Machine-learning estimates, not calculations

According to ML-estimated r2SCAN+rVV10, the Zr3Te(110) (I-4)/ZnF2(100) (P42/mnm) interface (remark: this method failed a lab check: work of separation) has a work of separation of 2.86 J/m².
According to ML-estimated r2SCAN+rVV10, the Fe(110) (Im-3m)/Ti4O5(100) (I4/m) interface has a work of separation of 3.48 J/m².
According to ML-estimated r2SCAN+rVV10, the LuMg(100) (Pm-3m)/CsCl(100) (Pm-3m) interface (remark: this method failed a lab check: work of separation) has a work of separation of 0.64 J/m².
According to ML-estimated r2SCAN+rVV10, the ZrRu(100) (Pm-3m)/TaNi2(001) (I4/mmm) interface has a work of separation of 5.58 J/m².
At the ML-estimated r2SCAN+rVV10 level, the Ti2GaN(0001) (P63/mmc)/FeNi3(111) (Pm-3m) interface shows a work of separation of 5.67 J/m².
At the ML-estimated r2SCAN+rVV10 level, P6/mmm AlB2(10-11) on C2/m TaAs2(20-1) shows a work of separation of 1.91 J/m².
At the ML-estimated r2SCAN+rVV10 level, the Hf3AlN(001) (Cmcm)/TiAl(001) (P4/mmm) interface shows a work of separation of 4.09 J/m².
According to ML-estimated r2SCAN+rVV10, the TiAl3(001) (I4/mmm)/NaBr(100) (Fm-3m) interface (remark: this method failed a lab check: work of separation) has a work of separation of 0.43 J/m².
At the ML-estimated r2SCAN+rVV10 level, the ThSe(100) (Fm-3m)/BiCuS2(001) (Pnma) interface (remark: this method failed a lab check: work of separation) shows a work of separation of 2.01 J/m².
According to ML-estimated r2SCAN+rVV10, P4/mmm CoPt(100) on P213 PtAl(110) has a work of separation of 3.66 J/m².
According to ML-estimated r2SCAN+rVV10, the YF3(001) (β-YF3 type)–Tl(0001) interface (remark: this method failed a lab check: a work of adhesion's change between two substrates) has a work of separation of 0.42 J/m².
At the ML-estimated r2SCAN+rVV10 level, the Ta(100) (Im-3m)/VNi3(112) (I4/mmm) interface shows a work of separation of 4.64 J/m².
According to ML-estimated r2SCAN+rVV10, the TiSb2(101) (I4/mcm)/TaAs2(20-1) (C2/m) interface has a work of separation of 1.81 J/m².
At the ML-estimated r2SCAN+rVV10 level, the PdCoO2(01-15) (R-3m)/CuI(0001)B (P63mc) interface (remark: this method failed a lab check: work of separation) shows a work of separation of 0.96 J/m².
At the ML-estimated r2SCAN+rVV10 level, the Zr(10-11) (P63/mmc)/NbRu(111) (P4/mmm) interface shows a work of separation of 4.56 J/m².
According to ML-estimated r2SCAN+rVV10, P4/mmm MnGa(001) on Pbcn W2C(010) has a work of separation of 4.61 J/m².